Machine-learning estimates, not calculations

[surrogate HSE06] β-Si3N4 [P63/m], Mg on Si's site next to Te on N's site: binding energy (positive if they attract) (Mg_Si(-2) + Te_N(+1) → Mg_Si–Te_N(-1)) = 1.78 eV
[ML-estimated HSE06] h-BN, complex of substitutional fluorine on the nitrogen site and substitutional carbon on the nitrogen site: binding energy (positive if they attract) (C_N(-1) + F_N(+2) → C_N–F_N(+1)) = 2.88 eV
[ML-HSE06] theta-Al2O3, complex of substitutional zinc on the aluminum site and substitutional tungsten on the aluminum site: binding energy (positive if they attract) (Fermi level at mid-gap) = 0.58 eV
[ML-HSE06] 2H-MoS2 [No. 194], complex of substitutional titanium on the molybdenum site and substitutional calcium on the molybdenum site: binding energy (positive if they attract) (between neutral defects) = 0.86 eV
[ML-HSE06] monoclinic ZrO2 [No. 14], complex of fluorine at an interstitial site and substitutional barium on the zirconium site (remark: shallow levels aren't counted): transition level above valence band (0/-1) = 0.97 eV
[estimated HSE06] AlAs, interstitial helium (He_{i}) diffusion, neutral charge state: migration barrier = 0.84 eV
[estimated HSE06] AlN, complex of substitutional sulfur on the nitrogen site and substitutional phosphorus on the nitrogen site (remark: shallow levels aren't counted): transition level above valence band (+3/+2) = 0.22 eV
[ML-predicted r2SCAN] YF3 [Pnma], Sb migration by the interstitial mechanism, orthorhombic, charge -1: migration barrier = 0.57 eV
[ML-HSE06] zinc-blende InP [F-43m], Ga on In's site next to Nb on In's site (remark: shallow levels aren't counted): transition level below conduction band (+1/0) = 0.32 eV
[ML-HSE06] MgO [Fm-3m], N migration by the interstitial mechanism, rock-salt, charge +3: migration barrier = 1.44 eV
[estimated r2SCAN] rock-salt TiC [No. 225], V_{Ti}-mediated Sb_{Ti} diffusion: migration barrier = 5.08 eV
[ML-HSE06] 2H-WS2 [P63/mmc], N on S's site next to Si on W's site (remark: shallow levels aren't counted): transition level above valence band (-2/-3) = 1.35 eV